These calculated values have been blurred a little, so none is exact.

The approximate HSE06+SOC value of the hole barrier from the first layer into the second for an In0.75Al0.0625Ga0.1875P/GaAs heterostructure, pseudomorphic on GaAs(001) is -0.48 eV.
The value we adopt for the approximate HSE06+SOC hole barrier from the first layer into the second of InSb/In0.6875Al0.3125Sb on InSb(001) is about 0.18 eV.
In the approximate HSE06+SOC description of a MgS/Zn0.5Cd0.0625Mg0.4375S0.75Te0.25 heterostructure, pseudomorphic on MgS(001), the hole barrier from the first layer into the second is about -1.78 eV.
For a system consisting of an InSb/Mg0.875Cd0.125Te heterostructure, pseudomorphic on InSb(110), the approximate HSE06+SOC hole barrier from the first layer into the second is about 1.30 eV.
Method: approximate HSE06+SOC; property: hole barrier from the first layer into the second; structure: a Ga0.75Al0.25Sb/Ga0.625Al0.375Sb heterostructure, pseudomorphic on GaSb(001); value: 0.10 eV.
